Machine-learning estimates for known or invented materials

Compound; Symmetry; System; Method; Remark; Result
interface of Al₀.₅₆₂₅Ga₀.₄₃₇₅As with AlAs₀.₆₈₇₅P₀.₀₆₂₅Sb₀.₂₅, coherently strained to (001)-oriented GaSb; -; -; ML-HSE06+SOC; this method failed a lab check; electron barrier from the first layer into the second 0.11 eV
RbKCd3O4; Cm; -; ML-DFT-r2SCAN; -; electron effective mass 0.273 electron masses
Ho2ZnYbBi3; P-4m2; -; ML-r2SCAN+rVV10; -; shear modulus 35.8 GPa
BeN₄SrZn₄; P2₁/m; -; ML-DFT-HSE06; -; estimated band gap 1.91 eV
La2O2(SO4); C2/c; neutral S vacancy, S-rich; ML-DFT-r2SCAN; -; formation energy 9.12 eV
interface of Ba₀.₅Pb₀.₅ZrO₃ with Ba₀.₅Pb₀.₅SnO₃, coherently strained to (001)-oriented Ba₀.₅Pb₀.₅Hf₀.₇₅Ge₀.₂₅O₃; -; -; an ML model of a dielectric-dependent hybrid+SOC; this method failed a lab check; electron barrier from the first layer into the second -1.90 eV
BiGd₃O₇; P1̄; bismuth–gadolinium anti-site defect pair, charge: 0; ML-DFT-r2SCAN; -; energy to exchange two nearby atoms 0.91 eV
Sr2Ni2Ge2N; C2/m; -; ML-DFT-r2SCAN; -; formation energy -0.58 eV per atom
interface of GaAs₀.₄₃₇₅Sb₀.₅₆₂₅ with In₀.₁₈₇₅Ga₀.₈₁₂₅P₀.₁₂₅Sb₀.₈₇₅, coherently strained to (001)-oriented CdS₀.₇₅Te₀.₂₅; -; -; ML-HSE06+SOC; this method failed a lab check; electron barrier from the first layer into the second 0.21 eV
Cd solute in Cu at 500 K; -; -; ML-DFT-r2SCAN; -; free energy of segregation to grain boundaries -0.51 eV
Pd(001) on LiGaO2(010) (β-NaFeO2 structure); -; -; ML-r2SCAN+rVV10 with HSE06 band edges; -; electron barrier 2.13 eV
Pt₂Si(112)/LiI(100) contact; -; -; ML-r2SCAN+rVV10 with HSE06 band edges; this method failed a lab check; electron barrier 3.21 eV
OSb₂Sr₄; I4/mmm; (001) facet; ML-DFT-r2SCAN; -; ionization energy 3.49 eV
HfMg₃Sc₄; P4mm; -; ML-DFT-PBEsol; -; shear modulus 30.8 GPa
interface of In₀.₅Al₀.₃₁₂₅Ga₀.₁₈₇₅As with In₀.₆₂₅Ga₀.₃₇₅As₀.₈₁₂₅Sb₀.₁₈₇₅, coherently strained to (001)-oriented In₀.₅₆₂₅Al₀.₄₃₇₅As; -; -; ML-HSE06+SOC; this method failed a lab check; electron barrier from the first layer into the second -0.33 eV
Se₂SiTe₂; P3₁; -; ML-DFT-r2SCAN; -; shear modulus 5.1 GPa
AlSbTeZn; R3m; Ta-on-Al substitution; ML-r2SCAN+rVV10 with HSE06 band edges; further charges may be stable; transition level above valence band (+1/0) 0.66 eV
Fe₆Ge₄Li; R3̄m; neutral Fe-site vacancy, μ_Fe at the Fe-rich limit; ML-DFT-r2SCAN; -; formation energy 1.01 eV
CNaRh₃; P3̄m1; -; ML-DFT-r2SCAN; -; formation energy 0.05 eV per atom
NiSi₂(111)/monolayer PdS₂; -; -; ML-r2SCAN+rVV10; -; unrelaxed work of separation 1.06 J/m²
interface of In₀.₀₆₂₅Ga₀.₉₃₇₅As₀.₈₇₅P₀.₁₂₅ with MgS₀.₉₃₇₅Se₀.₀₆₂₅, coherently strained to (001)-oriented GaAs₀.₈₁₂₅P₀.₁₈₇₅; -; -; ML-HSE06+SOC; this method failed a lab check; electron barrier from the first layer into the second 0.49 eV
As₃Cd₂Ge₂P; C2; neutral As-site vacancy, μ_As at the As-rich limit; ML-DFT-r2SCAN; -; formation energy 1.97 eV
Te(101̄0)/YNiBi(110); -; -; ML-r2SCAN+rVV10 with HSE06 band edges; -; valence offset (film less substrate) -0.24 eV
amorphous Sb₄₇Te₄₂Zn₁₁; -; -; ML-r2SCAN+rVV10; a learned potential made the glass; Young's modulus 26.2 GPa
MoSiAs; Pnma; (100) surface; ML-r2SCAN+rVV10; -; surface energy 1.71 J/m²
Na₅S₅U; P2₁; -; ML-evGW0; -; estimated band gap 2.94 eV
bilayer ZnHSe3; -; -; ML-r2SCAN+rVV10; this method failed a lab check; work of separation 0.282 J/m²
S₃Sn; P3₁21; -; ML-DFT-HSE06; -; electronic permittivity 6.27
Ge₂MoS₄; P2₁/c; neutral S-site vacancy, μ_S at the S-rich limit; ML-r2SCAN+rVV10; -; formation energy 2.31 eV
I41/amd Sn(101) on Pnma Sb2S3(100); -; -; ML-r2SCAN+rVV10; this method failed a lab check; work of separation 0.37 J/m²
CdGe₇Sc₁₆Se₃₂; P4̄3m; (100) facet; ML-DFT-r2SCAN; -; ionization energy 4.82 eV
interface of In₀.₁₈₇₅Al₀.₁₈₇₅Ga₀.₆₂₅P with In₀.₀₆₂₅Al₀.₀₆₂₅Ga₀.₈₇₅P, coherently strained to (001)-oriented GaAs; -; -; ML-HSE06+SOC; this method failed a lab check; electron barrier from the first layer into the second -0.07 eV